ML-r2SCAN shifted to the HSE06 gap gives CaB₂S₄ in No. 28 a direct optical absorption onset E_onset at 10 μm⁻¹ of 4.6 eV. ML-r2SCAN shifted to the HSE06 gap predicts that K2CaCdF6 in P21/c has a direct optical absorption onset E_onset at 10 μm⁻¹ of 8.4 eV. ML-r2SCAN shifted to the HSE06 gap predicts that LiCoRhF₆ in No. 163 has a direct optical absorption onset E_onset at 10 μm⁻¹ of 4.6 eV. ML-r2SCAN+rVV10 shifted to the HSE06 gap gives C₉H₁₀S₂ in No. 4 a direct optical absorption onset E_onset at 10 μm⁻¹ of 3.9 eV. ML-r2SCAN shifted to the HSE06 gap gives Ca₂Zr₇O₁₆ in No. 148 a direct optical absorption onset E_onset at 10 μm⁻¹ of 6.1 eV. ML-r2SCAN+U+rVV10 shifted to the HSE06 gap gives RbHg₂MnCl₈ in No. 32 a direct optical absorption onset E_onset at 10 μm⁻¹ of 2.9 eV. ML-r2SCAN shifted to the HSE06 gap gives MgB₅O₇Cl₃ in No. 36 a direct optical absorption onset E_onset at 10 μm⁻¹ of 8.4 eV. ML-r2SCAN+rVV10 shifted to the HSE06 gap gives CsAgBaI4 in P21/m a direct optical absorption onset E_onset at 10 μm⁻¹ of 4.7 eV.